Estimates for ideal, clean interfaces

Within ML-predicted r2SCAN+rVV10, R-3m Y2C(0001) on R3m GeTe(11-20) (remark: this method failed a lab check: work of separation) is found to have an ideal work of separation of 2.05 J m⁻². Within ML-predicted r2SCAN+rVV10, the cubic Co2MnSi(211)/hexagonal Tc(10-11) interface is found to have an ideal work of separation of 4.89 J m⁻². the tetragonal TaAs(001)/tetragonal Nb3B2(110) interface was studied in ML-predicted r2SCAN+rVV10, where its ideal work of separation equals 5.48 J m⁻². the Be(0001)–TiB(101) interface was studied in ML-predicted r2SCAN+rVV10 (remark: this method has passed no lab check, and failed one on pairs that react), where its ideal work of separation equals 3.23 J m⁻². Within ML-predicted r2SCAN+rVV10, the B2 YAg(110)/cubic TaIr3(100) interface is found to have an ideal work of separation of 4.15 J m⁻². Within ML-predicted r2SCAN+rVV10, the hexagonal Nb2GaC(0001)/hexagonal Re(10-10) interface is found to have an ideal work of separation of 5.3 J m⁻². Within ML-predicted r2SCAN+rVV10, the V(110)–RuB2(210) interface (remark: this method has passed no lab check, and failed one on pairs that react) is found to have an ideal work of separation of 5.3 J m⁻². Within ML-predicted r2SCAN+rVV10, the tetragonal Sn(110)/orthorhombic TaVO5(100) interface (remark: this method failed a lab check: work of separation) is found to have an ideal work of separation of 0.42 J m⁻². Within ML-predicted r2SCAN+rVV10, the trigonal Ta2C(0001)/trigonal SiO2(10-10) interface (remark: this method failed a lab check: work of separation) is found to have an ideal work of separation of 3.49 J m⁻². Within ML-predicted r2SCAN+rVV10, the cubic ZrRu(100)/cubic ZrB12(100) interface is found to have an ideal work of separation of 4.59 J m⁻². the spinel MgSc2S4(100)/orthorhombic antiperovskite Ba3GeO(010) interface was studied in ML-predicted r2SCAN+rVV10, where its ideal work of separation equals 1.81 J m⁻². Fm-3m NiSi2(110) on Pnma GeSe(001) was studied in ML-predicted r2SCAN+rVV10 (remark: this method failed a lab check: work of separation), where its ideal work of separation equals 0.7 J m⁻².